These calculated values have been blurred a little, so none is exact

Task: estimate the approximate HSE06 hybrid DFT result for Ga on Si's site next to P on C's site in 4H-SiC (P63mc).
Answer: Eb (energy released on pairing) for n-type limit, EF = Ec 0.52 eV

Task: estimate the approximate HSE06 hybrid DFT result for a Zr–Zr defect pair (Zr_Al–Zr_Al) in sapphire (Al2O3).
Answer: Eb (energy released on pairing) for Zr_Al^- + Zr_Al^0 → (Zr_Al–Zr_Al)^- 2.41 eV

Task: estimate the approximate HSE06 hybrid DFT result for a Mg–vacancy defect pair (Mg_Al–V_N) in w-AlN.
Answer: Eb (energy released on pairing) for n-type limit, EF = Ec -0.37 eV

Q: What does approximate HSE06 hybrid DFT give for a Mg–Ti defect pair (Mg_In–Ti_In) in bixbyite In2O3?
A: The Eb (energy released on pairing) for n-type limit, EF = Ec is 0.17 eV.

Q: What does approximate HSE06 hybrid DFT give for F on O's site next to a vacancy of Y in cubic Y2O3 (Ia-3) (remark: the host may rearrange around F_O–v_Y(+1))?
A: The Eb (energy released on pairing) for F_O^+ + V_Y^0 → (F_O–V_Y)^+ is 0.69 eV.

Task: estimate the approximate HSE06 hybrid DFT result for an O–H defect pair (O_N–H_i) in h-BN.
Answer: Eb (energy released on pairing) for O_N^+ + H_i^- → (O_N–H_i)^0 1.95 eV

Task: estimate the approximate HSE06 hybrid DFT result for a Cl–Se defect pair (Cl_S–Se_S) in 2H-MoS2.
Answer: Eb (energy released on pairing) for Cl_S^+ + Se_S^0 → (Cl_S–Se_S)^+ -0.37 eV

Task: estimate the approximate HSE06 hybrid DFT result for a F–vacancy defect pair (F_O–V_Zn) in zincite (ZnO).
Answer: Eb (energy released on pairing) for F_O^+ + V_Zn^- → (F_O–V_Zn)^0 1.51 eV

Q: What does approximate HSE06 hybrid DFT give for a Sr–Ta defect pair (Sr_Hf–Ta_Hf) in HfO2 (Pca21, no. 29) (remark: the host may rearrange around Sr_Hf–Ta_Hf(+2); the host may rearrange around Sr_Hf(+1))?
A: The Eb (energy released on pairing) for Sr_Hf^+ + Ta_Hf^+ → (Sr_Hf–Ta_Hf)^2+ is 0.34 eV.

Q: What does approximate HSE06 hybrid DFT give for a Ti–F defect pair (Ti_Zr–F_i) in monoclinic ZrO2 (P21/c, no. 14) (remark: Ti_Zr–F_i can rearrange into a lower defect; F_i can rearrange into a lower defect)?
A: The Eb (energy released on pairing) for Ti_Zr^0 + F_i^- → (Ti_Zr–F_i)^- is -0.17 eV.

Task: estimate the approximate HSE06 hybrid DFT result for a Mg–vacancy defect pair (Mg_Ga–V_Ga) in zinc-blende GaAs (remark: Mg_Ga–v_Ga(0) can rearrange into a lower defect; the host may rearrange around Mg_Ga–v_Ga(0); Mg_Ga–v_Ga can rearrange into a lower defect; v_Ga can rearrange into a lower defect).
Answer: Eb (energy released on pairing) for p-type limit, EF = Ev 1.06 eV

Q: What does approximate HSE06 hybrid DFT give for F on O's site next to Si on Al's site in rhombohedral LaAlO3 (R-3c)?
A: The Eb (energy released on pairing) for EF = Ev + Eg/2 is -0.4 eV.

Task: estimate the approximate HSE06 hybrid DFT result for a La–N defect pair (La_Zr–N_O) in zircon-type ZrSiO4 (remark: La_Zr–N_O(+4) may not be converged; the host may rearrange around La_Zr–N_O(+4); N_O(+5) can rearrange into a lower defect; N_O(+5) may not be converged; the host may rearrange around N_O(+5)).
Answer: Eb (energy released on pairing) for La_Zr^- + N_O^5+ → (La_Zr–N_O)^4+ 1.27 eV

Q: What does approximate HSE06 hybrid DFT give for an Al–La defect pair (Al_Zr–La_Zr) in ordered Hf0.5Zr0.5O2 (Pc, no. 7) (ordered alloy)?
A: The Eb (energy released on pairing) for Al_Zr^- + La_Zr^- → (Al_Zr–La_Zr)^2- is 0.2 eV.

Task: estimate the approximate HSE06 hybrid DFT result for a Ca–Si defect pair (Ca_Ga–Si_Ga) in alpha-GaN.
Answer: Eb (energy released on pairing) for n-type limit, EF = Ec 0.83 eV

Task: estimate the approximate HSE06 hybrid DFT result for Ge on Si's site next to interstitial Cr in diamond cubic Si (Fd-3m).
Answer: Eb (energy released on pairing) for EF = Ev + Eg/2 0.11 eV

Q: What does approximate HSE06 hybrid DFT give for a C–F defect pair (C_Ge–F_i) in diamond-cubic Ge?
A: The Eb (energy released on pairing) for C_Ge^0 + F_i^- → (C_Ge–F_i)^- is -0.17 eV.

Q: What does approximate HSE06 hybrid DFT give for a Be–C defect pair (Be_C–C_i) in diamond (C) (remark: Be_C–C_i(0) has rearranged away from the named sites)?
A: The Eb (energy released on pairing) for neutral pair from neutral constituents is 5.92 eV.

Task: estimate the approximate HSE06 hybrid DFT result for a Mg–vacancy defect pair (Mg_Zn–V_Ga) in InGaZnO4 (P2/m, no. 10) (ordered alloy) (remark: the host may rearrange around Mg_Zn–v_Ga(0); the host may rearrange around v_Ga(0); v_Ga can rearrange into a lower defect).
Answer: Eb (energy released on pairing) for p-type limit, EF = Ev 0.28 eV

Q: What does approximate HSE06 hybrid DFT give for a vacancy–H defect pair (V_Sc–H_i) in bixbyite Sc2O3?
A: The Eb (energy released on pairing) for V_Sc^- + H_i^+ → (V_Sc–H_i)^0 is 1.46 eV.

Task: estimate the approximate HSE06 hybrid DFT result for an O–O defect pair (O_N–O_N) in β-Si3N4 (remark: the host may rearrange around O_N–O_N(-2); the host may rearrange around O_N(-1)).
Answer: Eb (energy released on pairing) for O_N^- + O_N^- → (O_N–O_N)^2- 0.21 eV

Q: What does approximate HSE06 hybrid DFT give for a Cl–O defect pair (Cl_Se–O_Se) in 2H-WSe2?
A: The Eb (energy released on pairing) for neutral pair from neutral constituents is 0 eV.

Task: estimate the approximate HSE06 hybrid DFT result for a S–vacancy defect pair (S_P–V_Ga) in 3C-GaP (remark: v_Ga can rearrange into a lower defect).
Answer: Eb (energy released on pairing) for neutral pair from neutral constituents 3.07 eV

Task: estimate the approximate HSE06 hybrid DFT result for a C–C defect pair (C_Si–C_Si) in zinc-blende Si0.5Ge0.5 (ordered alloy) (remark: C_Si–C_Si can rearrange into a lower defect; C_Si(0) can rearrange into a lower defect).
Answer: Eb (energy released on pairing) for C_Si^0 + C_Si^0 → (C_Si–C_Si)^0 0.08 eV

Task: estimate the approximate HSE06 hybrid DFT result for a Sn–K defect pair (Sn_Si–K_i) in alpha-quartz SiO2 (P3221, no. 154) (remark: the host may rearrange around Sn_Si–K_i(-1); the host may rearrange around K_i(-1)).
Answer: Eb (energy released on pairing) for n-type limit, EF = Ec 3.04 eV

Task: estimate the approximate HSE06 hybrid DFT result for a Mg–Se defect pair (Mg_In–Se_P) in zinc-blende InP (F-43m, no. 216).
Answer: Eb (energy released on pairing) for neutral pair from neutral constituents 2.24 eV

Task: estimate the approximate HSE06 hybrid DFT result for N on O's site next to Y on Ge's site in α-quartz GeO2 (P3121) (remark: N_O–Y_Ge(+3) can rearrange into a lower defect; N_O–Y_Ge(+3) may not be converged; N_O–Y_Ge can rearrange into a lower defect; a lower state of N_O–Y_Ge(+3) may be missing; the host may rearrange around N_O(+2); Y_Ge can rearrange into a lower defect; the host may rearrange around Y_Ge(+1)).
Answer: Eb (energy released on pairing) for N_O^2+ + Y_Ge^+ → (N_O–Y_Ge)^3+ 2.51 eV

Task: estimate the approximate HSE06 hybrid DFT result for a vacancy–vacancy defect pair (V_Cd–V_Cd) in zinc-blende CdTe (remark: v_Cd–v_Cd can rearrange into a lower defect).
Answer: Eb (energy released on pairing) for V_Cd^2- + V_Cd^- → (V_Cd–V_Cd)^3- 0.01 eV

Task: estimate the approximate HSE06 hybrid DFT result for Cl on O's site next to interstitial H in beta-Ga2O3 (C2/m).
Answer: Eb (energy released on pairing) for Cl_O^+ + H_i^+ → (Cl_O–H_i)^2+ -0.46 eV

Task: estimate the approximate HSE06 hybrid DFT result for an Al–In defect pair (Al_Sn–In_Sn) in cassiterite (SnO2).
Answer: Eb (energy released on pairing) for neutral pair from neutral constituents 1.07 eV

Task: estimate the approximate HSE06 hybrid DFT result for a vacancy–H defect pair (V_O–H_i) in HfSiO4 (I41/amd, no. 141).
Answer: Eb (energy released on pairing) for V_O^- + H_i^- → (V_O–H_i)^2- 0.97 eV